# Predictions of a model fitted to DFT

At the ML-r2SCAN level, Ca7MgZr4O16 (space group Pma2) shows a hole mass of 4.1 m_e.
At the ML-r²SCAN+rVV10 level, Li2RbSbF6 (space group R-3) shows a hole mass of 6.7 m_e.
At the ML-r2SCAN level, SrAl2TeO6 (space group C2/c) shows a hole mass of 5.1 m_e.
According to ML-r²SCAN, averaged at 300 K, over all directions, Na2Li2AlInB2O8 (space group P-3m1) has a mean hole mass of 3.5 mₑ.
According to ML-r²SCAN+rVV10, CuC10N2H8Cl4 (space group P-1) has a hole mass of 13.9 m_e.
At the ML-r2SCAN level, Ag2HgPt2O6 (space group C2/m) shows a hole mass of 1.91 m_e.
According to ML-r²SCAN+rVV10, averaged at 300 K, C22H16O2 (space group Pc) has a mean hole mass of 6.1 mₑ.
At the ML-r2SCAN level, Hg2(MoN2)Cl2 (space group P21/c) shows a hole mass of 0.83 m_e.
At the ML-HSE06 with spin-orbit coupling where it matters, averaged at 300 K, over all directions level, Tl2InGaTe4 (space group P4/nbm) (carriers: holes) shows a mean hole mass in HSE06 of 0.43 mₑ.
At the ML-r²SCAN+rVV10 level, NaTlNpTe3 (space group P21/m) shows a hole mass of 1.30 m_e.
According to ML-r2SCAN, Na2SiP2 (space group Ibam) has a hole mass of 0.93 m_e.
At the ML-r²SCAN+U+rVV10 level, Mn3TaO8 (space group R-3m) shows a hole mass of 3.6 m_e.
According to ML-r²SCAN+rVV10, Ra3SbAs (space group C2/m) has a hole mass of 1.34 m_e.
According to ML-r²SCAN+rVV10, ordered CaTe0.75Se0.25 (space group P-6) has a hole mass of 0.62 m_e.
According to ML-r2SCAN, MgCdGe2P4 (space group I-4) has a hole mass of 0.49 m_e.
At the ML-r2SCAN level, CeFeGeHSeO2 (space group Pca21) shows a hole mass of 17.9 m_e.
At the ML-r2SCAN level, Hf3Zr2Sb5Rh5 (space group P21/c) shows a hole mass of 0.90 m_e.
At the ML-r²SCAN+rVV10 level, NiAl2Se4 (space group R-3m) shows a hole mass of 2.04 m_e.
At the ML-r2SCAN level, K8U7In5Au7S35 (space group C2/m) shows a hole mass of 7.2 m_e.
According to ML-r²SCAN+rVV10, Ta2NbCu12SbSe16 (space group Pm) has a hole mass of 1.31 m_e.
According to ML-r2SCAN, HgSi3C3 (space group Pm-3n) has a hole mass of 0.58 m_e.
At the ML-r2SCAN level, Ra3CaSn2O6 (space group P-3m1) shows a hole mass of 0.95 m_e.
According to ML-r²SCAN+rVV10, SrLaCl5 (space group C2/c) has a hole mass of 1.98 m_e.
At the ML-r²SCAN+rVV10 level, KNdTi2O6 (space group Fm-3m) shows a hole mass of 1.86 m_e.
According to ML-r²SCAN+rVV10, KBa9ScTe8Pt3 (space group P21/c) has a hole mass of 2.38 m_e.
At the ML-r²SCAN+U level, YAs3O9 (space group Cc) shows a hole mass of 9.4 m_e.
At the ML-r²SCAN+rVV10, without spin-orbit coupling, averaged at 300 K, over all directions level, RbNd2AgSe4 (space group Cmcm) shows a mean hole mass of 0.75 mₑ.
According to ML-r²SCAN+rVV10, K3In6SnPSe16 (space group P1) has a hole mass of 3.9 m_e.
According to ML-r2SCAN, SrCaGe2N4 (space group I-4) has a hole mass of 1.31 m_e.
According to ML-r²SCAN+U, KBaBiWO6 (space group R3) has a hole mass of 0.75 m_e.
At the ML-r²SCAN+rVV10 level, POBr3 (space group Pnma) shows a hole mass of 3.5 m_e.
At the ML-r²SCAN+U level, Sr2Mn2IrO8 (space group C2/m) shows a hole mass of 3.3 m_e.